Approximate values from a learned model for materials that may not exist (not calculations):

1. CrRu on amorphous SiO2: ML-r²SCAN (remark: a learned potential made the glass) unrelaxed work of separation 1.25 J/m²
2. Cr₃Nb/a-HfO₂ interface: ML-r²SCAN (remark: a learned potential made the glass) unrelaxed work of separation 3.07 J/m²
3. Zn₃Ir/a-HfO₂ interface: ML-r²SCAN (remark: a learned potential made the glass) unrelaxed work of separation 1.27 J/m²
4. largely disordered LaRh/a-HfO₂ interface, with 2 O/nm² at the interface: ML-r²SCAN (remark: a learned potential made the glass) unrelaxed work of separation 3.49 J/m²
5. Tc₃Ba/a-Al₂O₃ interface: ML-r²SCAN (remark: a learned potential made the glass) unrelaxed work of separation 1.77 J/m²
6. RuSn on amorphous HfO2: ML-r²SCAN (remark: a learned potential made the glass) unrelaxed work of separation 0.35 J/m²
7. CrSr on amorphous Al2O3: ML-r²SCAN (remark: a learned potential made the glass) unrelaxed work of separation 2.36 J/m²
8. largely disordered BaLa on amorphous HfO2 with 2 O/nm² between them: ML-r²SCAN (remark: a learned potential made the glass) unrelaxed work of separation 3.17 J/m²